Machine-learning estimates for known or invented materials:

We ran ML-r2SCAN+rVV10 with HSE06 band edges on a film of SiO$_{2}$(101) [P4$_{1}$2$_{1}$2] on tetragonal CuGaS$_{2}$(110) and found that its valence band lineup (film measured from the substrate) is -3.21 eV.
When a film of orthorhombic Bi$_{2}$S$_{3}$(100) on trigonal CaMg$_{2}$N$_{2}$(0001) is calculated with ML-r2SCAN+rVV10 with HSE06 band edges, the valence band lineup (film measured from the substrate) is -1.27 eV.
We ran ML-r2SCAN+rVV10 with HSE06 band edges on a film of orthorhombic CuSbS$_{2}$(001) on cubic MnSe(100) and found that its valence band lineup (film measured from the substrate) is -0.72 eV.
We ran ML-r2SCAN+rVV10 with HSE06 band edges on a film of trigonal ZrSe$_{2}$(0001) on tetragonal AlInAs$_{2}$(100) [zincblende (110)] and found that its valence band lineup (film measured from the substrate) is -0.36 eV.
When a film of SnSe(010) [Cmcm] on spinel MgIn$_{2}$S$_{4}$(100) is calculated with ML-r2SCAN+rVV10 with HSE06 band edges, the valence band lineup (film measured from the substrate) is 2.46 eV.
We ran ML-r2SCAN+rVV10 with HSE06 band edges on a film of pyrochlore La$_{2}$Zr$_{2}$O$_{7}$(110) on orthorhombic LaInO$_{3}$(100) and found that its valence band lineup (film measured from the substrate) is 0.12 eV.
When Ia-3 Gd2O3(110) on Pca21 PtGeSe(010) is calculated with ML-r2SCAN+rVV10 with HSE06 band edges (remark: 4f levels left out), the valence band lineup (film measured from the substrate) is -1.23 eV.
When an α-Mg3Sb2 (0001)/cubic Rb2PtCl6 (111) stack is calculated with ML-r2SCAN+rVV10 with HSE06 band edges, the valence band lineup (film measured from the substrate) is 2.39 eV.
We ran ML-r2SCAN+rVV10 with HSE06 band edges on a film of β-BaCu$_{4}$S$_{3}$(011) on tetragonal BaHfN$_{2}$(001), coincidence cell 2 and found that its valence band lineup (film measured from the substrate) is -0.26 eV.
When a film of cubic SrTe(100) on cubic C(100) is calculated with ML-r2SCAN+rVV10 with HSE06 band edges, the valence band lineup (film measured from the substrate) is 0.27 eV.
We ran ML-r2SCAN+rVV10 with HSE06 band edges on a film of TiO$_{2}$(100) [P4$_{2}$/mnm] on tetragonal PtS(110) and found that its valence band lineup (film measured from the substrate) is -2.35 eV.
When a film of hexagonal CdSe(10-10) on cubic CdS(110) is calculated with ML-r2SCAN+rVV10 with HSE06 band edges, the valence band lineup (film measured from the substrate) is 0.49 eV.
When a film of orthorhombic Sr$_{3}$Sn$_{2}$O$_{7}$(100) on orthorhombic SrN$_{6}$(011) is calculated with ML-r2SCAN+rVV10 with HSE06 band edges, the valence band lineup (film measured from the substrate) is 0.64 eV.
When a film of orthorhombic InS(100) on tetragonal BaTiO$_{3}$(110) is calculated with ML-r2SCAN+rVV10 with HSE06 band edges, the valence band lineup (film measured from the substrate) is 0.87 eV.
We ran ML-r2SCAN+rVV10 with HSE06 band edges on Pn-3m Cu2O(111) on P21/m ZrS3(001) and found that its valence band lineup (film measured from the substrate) is 0.82 eV.
When a film of rock-salt MgO(100) on rhombohedral RbNdO$_{2}$(10-14) is calculated with ML-r2SCAN+rVV10 with HSE06 band edges (remark: 4f levels left out), the valence band lineup (film measured from the substrate) is -0.34 eV.
We ran ML-r2SCAN+rVV10 with HSE06 band edges on a film of orthorhombic Na$_{2}$S$_{5}$(110) on rocksaline MgMoN$_{2}$(10-10) and found that its valence band lineup (film measured from the substrate) is -1.95 eV.
When a film of tetragonal Bi$_{2}$OS$_{2}$(001) on orthorhombic FeSe$_{2}$(010) is calculated with ML-r2SCAN+rVV10 with HSE06 band edges, the valence band lineup (film measured from the substrate) is -0.42 eV.
We ran ML-r2SCAN+rVV10 with HSE06 band edges on P-3m1 MgI2(0001) on Pm-3m LaAlO3(100) and found that its valence band lineup (film measured from the substrate) is -0.49 eV.
When Cmcm Ta3N5(023) on Fm-3m CaF2(111) is calculated with ML-r2SCAN+rVV10 with HSE06 band edges, the valence band lineup (film measured from the substrate) is 4.57 eV.
We ran ML-r2SCAN+rVV10 with HSE06 band edges on a film of cubic PbTe(111) on cubic SrS(100) and found that its valence band lineup (film measured from the substrate) is 1.54 eV.
We ran ML-r2SCAN+rVV10 with HSE06 band edges on a film of monoclinic LuNbO$_{4}$(010) on tetragonal CdZnTe$_{2}$(112) [zincblende (110)] and found that its valence band lineup (film measured from the substrate) is -3.35 eV.
When a trigonal HfS2 (0001)/tetragonal Cu2ZnGeS4 (103) heterostructure is calculated with ML-r2SCAN+rVV10 with HSE06 band edges, the valence band lineup (film measured from the substrate) is -0.82 eV.
We ran ML-r2SCAN+rVV10 with HSE06 band edges on a film of trigonal CaMg$_{2}$As$_{2}$(0001) on tetragonal SrMoO$_{4}$(001) and found that its valence band lineup (film measured from the substrate) is 4.57 eV.
When C2221 BaNb2O6(021) on Fd-3m Si(100) is calculated with ML-r2SCAN+rVV10 with HSE06 band edges, the valence band lineup (film measured from the substrate) is -3.58 eV.
When a film of tetragonal Ba$_{2}$SnO$_{4}$(001) on hexagonal GaS(0001) is calculated with ML-r2SCAN+rVV10 with HSE06 band edges, the valence band lineup (film measured from the substrate) is 0.87 eV.
When a film of cubic BaF$_{2}$(110) on rhombohedral KDyS$_{2}$(10-14) is calculated with ML-r2SCAN+rVV10 with HSE06 band edges (remark: 4f levels left out), the valence band lineup (film measured from the substrate) is -4.69 eV.
When a film of monoclinic Ta$_{2}$O$_{5}$(100) on 2H-AgAlO$_{2}$(10-10) is calculated with ML-r2SCAN+rVV10 with HSE06 band edges, the valence band lineup (film measured from the substrate) is -1.50 eV.
We ran ML-r2SCAN+rVV10 with HSE06 band edges on P21/m PbTi3O7(100) on P312 SrGeTeO6(11-20), fit 2 and found that its valence band lineup (film measured from the substrate) is 2.17 eV.
When a film of hexagonal CdS(10-10) on post-perovskite CaPtO$_{3}$(110) is calculated with ML-r2SCAN+rVV10 with HSE06 band edges, the valence band lineup (film measured from the substrate) is -0.55 eV.
When a film of cubic K$_{2}$Pt(110) on chalcopyrite MgGeAs$_{2}$(110), coincidence cell 3 is calculated with ML-r2SCAN+rVV10 with HSE06 band edges, the valence band lineup (film measured from the substrate) is -0.57 eV.
We ran ML-r2SCAN+rVV10 with HSE06 band edges on Fddd InOF(100) on Pmn21 AgCd2GaS4(100) and found that its valence band lineup (film measured from the substrate) is -2.12 eV.